Output of a DFT surrogate (not calculations)

When Cl5 F1 Ir2 [Cm] is calculated with ML-HSE06, the estimated VBM–CBM gap is 2.75 eV. We ran ML-HSE06 on the (001) surface of Mg14NiVO16 [Pmmm] (from the bulk band edges) and found that its E_vac − E_VBM is 3.23 eV. When tetragonal SrS2(112) with a cubic CaO(100) overlayer is calculated with ML-r2SCAN+rVV10 (remark: this method failed a lab check), the W_sep is 0.66 J m⁻². When Sc8Ti [I4/mmm] is calculated with ML-r2SCAN, the bulk modulus is 55 GPa. We ran ML-r2SCAN on amorphous Ge41Te28Se5S26 (remark: a learned potential made the glass) and found that its ε(0) is 17.3. When Co64Ba26La10 glass is calculated with ML-r2SCAN (remark: a learned potential made the glass), the energy of formation is 0.06 eV atom⁻¹. When Pd(111) on ThO2(111) (fluorite structure) is calculated with ML-r2SCAN+rVV10 with HSE06 band edges, the n-type Schottky barrier is 3.15 eV. We ran ML-r2SCAN+rVV10 on La4Y2BiTe12Au3 [P-6] and found that its formation energy from the elements is -1.24 eV atom⁻¹.